Estimates, from a fitted model

Table. ML-estimated band gap [eV].
CsAlTe2 = 2.8
Ho2 O6 Se1 = 4.8
C4 N4 Na2 Pd1 (P2$_1$/c) = 3.7
Br1 O1 = 3.4
Rb$_3$Sb$_{0.98}$In$_{0.02}$ (Fm-3m) = 1.0
Cd1 Na2 Se4 Sn1 = 2.1
Ba$_{0.92}$Hg$_{0.08}$F$_2$ = 7.5
Ca1 K2 P2 S6 (Pna2$_1$) = 3.7